Machine-learning estimates, not calculations

Q: What does ML-HSE06 give for the Au_Si–Al_C complex in 4H-SiC (P6₃mc, No. 186)?
A: The E_bind for Al_C (q = -1) + Au_Si (q = -1) → (Al_C-Au_Si) (q = -2) (positive if bound) is 1.2 eV.

Q: What does ML-r²SCAN give for Se migration by the vacancy mechanism in HfO2 (P21/c) (monoclinic, on O's site, paired with a vacancy of O, charge 0)?
A: The migration barrier is 3.26 eV.